Machine-learning estimates, not calculations

Calculations on the 1NN complex of the F_O substitutional defect with the Ga_O substitutional defect in Hf0.5Zr0.5O2 in hafnia's polar orthorhombic form, with Hf and Zr in alternate (001) planes with surrogate HSE06 yield a binding energy of the neutral pair of 2.66 eV.
With estimated r2SCAN, we obtain for the -2 state of interstitial S atoms in zircon, ZrSiO4 a kinetic barrier to long-range diffusion of 0.36 eV.
Calculations on a substitutional Lu impurity at the Hf site adjacent to a vanadium interstitial in monoclinic hafnium(IV) oxide with ML-estimated DFT-HSE06 yield a binding energy (positive if they attract) (Lu_Hf(-1) + vanadium_i(-1) → Lu_Hf–vanadium_i(-2)) of -0.01 eV.
Calculations on Sb on C's site next to interstitial F in beta-SiC with surrogate HSE06 yield an association energy for Sb_C(+1) + F_i(+1) → Sb_C–F_i(+2) of -0.11 eV.
With surrogate HSE06, we obtain for Na on the Si sublattice in the first coordination shell of a single Al atom replacing Si in hafnon, HfSiO4 (remark: shallow levels aren't counted) a 0/-1 level relative to the VBM of 1.49 eV.
Calculations on the nearest-neighbour pair of B occupying one C site and Na at an interstitial site in diamond with ML-estimated HSE06 yield a binding energy of the pair in charge state 0 of 1.25 eV.
Calculations on the +3 state of Mn interstitial in In0.5Ga0.5As, with In and Ga in alternate (001) planes (the real alloy is mostly random) with ML-HSE06 yield a migration barrier of 0.92 eV.
With ML-estimated HSE06, we obtain for a nearest-neighbor pair of interstitial Be and substitutional W on the Al sublattice in alpha-Al2O3 (remark: shallow levels aren't counted) an energy of the -2/-3 transition above the valence band top of 7.85 eV.
Calculations on a single B atom replacing Ga adjacent to W on the Ga sublattice in zinc-blende GaAs with estimated HSE06 yield a binding energy (positive if they attract) (Fermi level at mid-gap) of 0.05 eV.
Calculations on Sn substituting for Si with Si substituting for N as its nearest neighbour in β-Si3N4 in P63/m with ML-predicted HSE06 yield a binding energy for E_F pinned at mid-gap of 1.24 eV.
With ML-predicted HSE06, we obtain for a Be interstitial beside K substituting for Ga in wurtzite GaN (remark: shallow levels aren't counted) a +1/0 ionization level above the VBM of 0.65 eV.
Calculations on a complex of As at a site normally held by Zn and Nb on the Zn sublattice at nearest-neighbour separation in zinc-blende ZnTe with ML-HSE06 (remark: shallow levels aren't counted) yield a ε(0/-1) referenced to the valence band edge of 1.56 eV.